{"compound": "AlTaS2", "space_group": "P4_122", "method": "ML-r2SCAN+rVV10", "permittivity at 633 nm (ε1)": 10}
{"compound": "In5As3S3", "space_group": "Pmm2", "method": "ML-r2SCAN", "Poisson ratio": 0.32}